# Neural-network predictions for known or invented materials (not simulated directly)

We ran ML-DFT (r2SCAN) on the (111) surface of ZnInTe [Pmm2] and found that its γ$_{surf}$ is 0.3 J/m2. When the (110) surface of TbBr2 [P-1] is calculated with ML-r2SCAN+rVV10, the γ$_{surf}$ is 0.2 J/m2.